{"formula": "Ca7 Cd2 La6 Rh9", "sg": "R-3m, no. 166", "xc": "ML-r²SCAN", "net magnetic moment μ [μB/atom]": 0.001}
{"formula": "B6 Mo2 Ti3", "sg": "Cmmm, no. 65", "xc": "ML-r²SCAN", "net magnetic moment μ [μB/atom]": 0.000}